Estimated by a model fitted to DFT

α-Al2O3, single W atom replacing Al paired with the Ti_Al substitutional defect at nearest-neighbour distance by estimated HSE06 -> fixed-charge binding energy (q = 0) 0.52 eV
HfZrO4 (space group Pc), complex of In in place of one Hf atom and interstitial Cu, an ordered alloy by ML-estimated HSE06 -> complex binding energy for total charge +2 0.65 eV
monoclinic Ga2O3, La in place of one Ga atom next to an extra, interstitial Be atom by surrogate HSE06 -> E_B (neutral) 0.22 eV
monoclinic ZrO2, Ti on Zr's site next to Ti on Zr's site by surrogate HSE06 -> binding energy of the -1 complex 0.14 eV